To the reader: each result here is what a machine-learned model estimates the named functional would give, not a calculation or measurement. Some random noise has been added.

The entry for substitutional Ca on the Si site next to an interstitial Al atom in SiGe, ordered as zinc blende (the real alloy is random) records the surrogate HSE06 pair dissociation energy (energy needed to split the neutral pair into isolated neutral defects) as 2.7 eV.
Surrogate HSE06 | silicon containing one Cl atom in an interstitial position and one Sn atom in place of a host Si atom as nearest neighbours (remark: all defects neutral) | binding energy | -0.2 eV
The value we adopt for the surrogate HSE06 pairwise binding energy of the V_Si defect in the first coordination shell of one Hf atom in an interstitial position in SiGe, ordered as zinc blende (the real alloy is random) (remark: all defects neutral) is 3.0 eV.
For reference, the surrogate HSE06 binding energy (energy released when two neutral defects form a neutral pair) for As on a host lattice site adjacent to an interstitial Zr atom in silicon is 0.6 eV.
As for the defect in silicon made by adding the Ta_i defect to a dopant-vacancy complex of composition Sn3V (remark: all defects neutral), the interstitial trapping energy with surrogate HSE06 comes out at about 1.7 eV.
Evaluating the capture energy (drop in energy on adding one neutral interstitial to the neutral cluster) for the dopant-decorated vacancy Al4V in germanium after capturing one Cr atom in an interstitial position with surrogate HSE06 gives 2.34 eV.
Going by surrogate HSE06, the interstitial trapping energy for the complex formed when an interstitial O atom joins the vacancy-centred Zn4V cluster in Ge (Fd-3m) (remark: all defects neutral) should be 2.8 eV.
Q: What is the surrogate HSE06 pair binding strength (energy by which the neutral pair lies below its separate neutral constituents) for the Fe interstitial paired with a single Ba atom replacing Si at nearest-neighbour distance in SiGe, ordered as zinc blende (the real alloy is random)? A: 1.94 eV.
